Calculated results with some random noise added

When Al on C's site next to Ge on C's site in diamond (C) is calculated with approximate HSE06, the binding energy of the neutral pair is -0.44 eV. When substitutional Ge on the Si site as a nearest neighbour of Al occupying one Si site in diamond cubic Si is calculated with approximate HSE06, the binding energy with pair and constituents neutral is -0.24 eV. When the O monovacancy paired with substitutional In on the Ga site at nearest-neighbour distance in β-Ga2O3 [C2/m] is calculated with approximate HSE06, the charge-neutral pair binding energy is 0.17 eV. When Ca on Al's site next to Hf on Al's site in wurtzite AlN is calculated with approximate HSE06, the binding energy (positive if they attract) (Ca_Al(0) + Hf_Al(+1) → Ca_Al–Hf_Al(+1)) is 0.36 eV.